# Learned estimates of DFT results for known or invented materials (not first-principles results)

Task: estimate the ML-DFT (r2SCAN) result for Cu3Ta on amorphous SiO2 (remark: a learned potential made the glass).
Answer: unrelaxed W_sep 0.57 J/m^2

Task: estimate the ML-DFT (r2SCAN) result for PbSn/a-ZrO2, interfacial oxygen 7 nm⁻² (remark: a learned potential made the glass).
Answer: unrelaxed W_sep 2.91 J/m^2

Q: What does ML-DFT (r2SCAN) give for crystalline SiC on amorphous HfO2 (remark: a learned potential made the glass)?
A: The unrelaxed W_sep is 2.85 J/m^2.

Q: What does ML-DFT (r2SCAN) give for Ni3Nb/a-Al2O3 (remark: a learned potential made the glass)?
A: The unrelaxed W_sep is 1.77 J/m^2.

Q: What does ML-DFT (r2SCAN) give for Ba3Lu/a-ZrO2 (remark: a learned potential made the glass)?
A: The unrelaxed W_sep is 3.33 J/m^2.

Task: estimate the ML-DFT (r2SCAN) result for Nb3Mg on amorphous Al2O3 (remark: a learned potential made the glass).
Answer: unrelaxed W_sep 1.95 J/m^2

Q: What does ML-DFT (r2SCAN) give for Ti3Cd on amorphous HfO2 (remark: a learned potential made the glass)?
A: The unrelaxed W_sep is 2.94 J/m^2.

Task: estimate the ML-DFT (r2SCAN) result for crystalline W3TaC4 on amorphous Al2O3 (remark: a learned potential made the glass).
Answer: unrelaxed W_sep 1.25 J/m^2

Task: estimate the ML-DFT (r2SCAN) result for crystalline Be3Nb on amorphous SiO2 (remark: a learned potential made the glass).
Answer: unrelaxed W_sep 2.46 J/m^2

Task: estimate the ML-DFT (r2SCAN) result for crystalline MoTaN2/a-ZrO2, interfacial oxygen 7 nm⁻² (remark: a learned potential made the glass).
Answer: unrelaxed W_sep 4.22 J/m^2

Task: estimate the ML-DFT (r2SCAN) result for CdRe/a-Al2O3 (remark: a learned potential made the glass).
Answer: unrelaxed W_sep 0.62 J/m^2

Task: estimate the ML-DFT (r2SCAN) result for crystalline PtTaN2 on amorphous ZrO2 (remark: a learned potential made the glass).
Answer: unrelaxed W_sep 1.86 J/m^2